Exercise 4. Use the fact that the ML-estimated highest Γ-point phonon frequency of Ba2NF is 390 cm⁻¹.
Exercise 4. Use the fact that the ML-estimated energy gap of Ba0.06Cd0.94Se is 1.76 eV.
Exercise 4. Use the fact that the ML-estimated energy gap of CeH7Mg2Pd is 1.29 eV.
Exercise 4. Use the fact that the ML-estimated Debye temperature of Hg6LuTa6 is 230 kelvins.
Exercise 4. Use the fact that the ML-estimated average volume per atom of K3WBrO4 is 21 Å³.
Exercise 4. Use the fact that the ML-estimated bulk modulus of Pbam Bi2O9Sc4 is 70 GPa.
Exercise 4. Use the fact that the ML-estimated melting temperature of P2S3 is 520 K.
Exercise 4. Use the fact that the ML-estimated Young's modulus of Ge0.48Fe3.52N0.95 is 206 GPa.